Machine-learning estimates, not calculations

With estimated r2SCAN+rVV10, we obtain for cubic Pd(111) deposited on cubic YbIn(111) a work of separation of 3.6 J/m².
Calculations on Al(111) on TiC(001) (rock salt structure) with estimated r2SCAN+rVV10 (remark: this method has passed no lab check, and failed one on pairs that react) yield a work of separation of 2 J/m².
With estimated r2SCAN+rVV10, we obtain for cubic Mo₃Si(110) deposited on cubic FeNi₃(110) a work of separation of 5.1 J/m².
Calculations on hexagonal ZrB₂(10-11) deposited on cubic PdCu₃(110) with estimated r2SCAN+rVV10 yield a work of separation of 3.6 J/m².
Calculations on rhombohedral PdCoO₂(01-12) deposited on orthorhombic PbZrO₃(011) with estimated r2SCAN+rVV10 (remark: this method failed a lab check: work of separation) yield a work of separation of 1.2 J/m².
Calculations on Fm-3m Th(111) on P42/nmc ZrO2(101) with estimated r2SCAN+rVV10 (remark: this method failed a lab check: work of separation) yield a work of separation of 1.9 J/m².
Calculations on hexagonal SrAg₅(0001) deposited on hexagonal C(0001) with estimated r2SCAN+rVV10 yield a work of separation of 0.5 J/m².
Calculations on tetragonal RuO₂(110) deposited on cubic Cs(100) with estimated r2SCAN+rVV10 yield a work of separation of 1.9 J/m².
Calculations on Pm-3m CuAu3(100) on I-4m2 KGa3(112) with estimated r2SCAN+rVV10 (remark: this method failed a lab check: work of separation) yield a work of separation of 2.1 J/m².
With estimated r2SCAN+rVV10, we obtain for tetragonal Ti₅Te₄(110) deposited on cubic PdCu₃(100) a work of separation of 1.8 J/m².
With estimated r2SCAN+rVV10, we obtain for tetragonal CoPt(101) deposited on tetragonal NbRu(111) a work of separation of 4.4 J/m².
With estimated r2SCAN+rVV10, we obtain for orthorhombic PtSi(011) deposited on tetragonal Pd₄S(110) a work of separation of 3.8 J/m².
With estimated r2SCAN+rVV10, we obtain for cubic YZn(100) deposited on trigonal HfTe₂(0001) a work of separation of 1.7 J/m².
Calculations on P-3m1 Ag2F(01-11) on I-42d CuInTe2(110) with estimated r2SCAN+rVV10 (remark: this method failed a lab check: work of separation) yield a work of separation of 0.9 J/m².
With estimated r2SCAN+rVV10, we obtain for rhombohedral NiS(10-11) deposited on monoclinic Nb₂O₅(100) (remark: this method failed a lab check: work of separation) a work of separation of 0.9 J/m².
With estimated r2SCAN+rVV10, we obtain for hexagonal Sc₅Ge₃(10-10) deposited on tetragonal TiAl(110) a work of separation of 2.6 J/m².
Calculations on tetragonal FePt(001) deposited on cubic Pt(100) with estimated r2SCAN+rVV10 yield a work of separation of 6.5 J/m².
With estimated r2SCAN+rVV10, we obtain for hexagonal Ti₂AlN(0001) deposited on orthorhombic CuSbS₂(001) (remark: this method failed a lab check: work of separation) a work of separation of 3.6 J/m².
With estimated r2SCAN+rVV10, we obtain for trigonal AlPO₄(0001) deposited on orthorhombic NdBO₃(100) a work of separation of 1.9 J/m².
Calculations on rhombohedral CdCl₂(0001) deposited on orthorhombic La₃TaO₇(110) with estimated r2SCAN+rVV10 yield a work of separation of 0.5 J/m².
With estimated r2SCAN+rVV10, we obtain for P63mc CdSe(10-10) on R-3m SrNiF6(10-10) a work of separation of 0.6 J/m².
Calculations on tetragonal YSi₂(001) deposited on hexagonal Mg(0001) with estimated r2SCAN+rVV10 yield a work of separation of 1.8 J/m².
With estimated r2SCAN+rVV10, we obtain for P63/mmc Lu(10-11) on Fd-3m Si(111) (remark: this method failed a lab check: work of separation) a work of separation of 3.5 J/m².
With estimated r2SCAN+rVV10, we obtain for Pm-3m LaMg(100) on Fm-3m LaTe(100) a work of separation of 1 J/m².
Calculations on orthorhombic InI(001) deposited on monoclinic ZnV₂O₆(001) with estimated r2SCAN+rVV10 yield a work of separation of 0.4 J/m².
With estimated r2SCAN+rVV10, we obtain for tetragonal HgCdTe₂(112) [zincblende (110)] deposited on tetragonal BaHBr(001) a work of separation of 0.2 J/m².
With estimated r2SCAN+rVV10, we obtain for Fm-3m Rh(100) on Cmc21 Bi2GeO5(110) (remark: this method failed a lab check: work of separation) a work of separation of 1.7 J/m².
Calculations on orthorhombic Ag₃Sn(100) deposited on cubic K₂O(111) with estimated r2SCAN+rVV10 (remark: this method failed a lab check: work of separation) yield a work of separation of 0.5 J/m².
With estimated r2SCAN+rVV10, we obtain for hexagonal WC(11-20) deposited on trigonal CaMg₂As₂(0001) (remark: this method failed a lab check: work of separation) a work of separation of 1.8 J/m².
With estimated r2SCAN+rVV10, we obtain for cubic Rh(111) deposited on hexagonal ZrB₂(11-20) a work of separation of 5.2 J/m².
Calculations on Au(001) on a NbN(001) (rock salt type) substrate with estimated r2SCAN+rVV10 (remark: this method has passed no lab check, and failed one on pairs that react) yield a work of separation of 1.9 J/m².
Calculations on cubic Th(110) deposited on cubic HfN(100) with estimated r2SCAN+rVV10 yield a work of separation of 2 J/m².